Estimates, from a fitted model

For each compound: ML-estimated Debye θ [K]; ML-estimated room-temperature thermal conductivity [W/(m K)]; ML-estimated nanoindentation hardness [GPa]
SrPt2Mg2, 223 47.7 3.7
Ru7C3, 458 15.8 10
TmCo2Si2N, 448 17.2 11
Sb6Te2Pt, 195 1.29 1.7
Pr2Hf3, 180 9.5 1.7
Mo0.95Hf0.05, 430 92 3.7
Lu2Te3, 184 1.87 2.2
CeGePt3, 213 6.9 4.8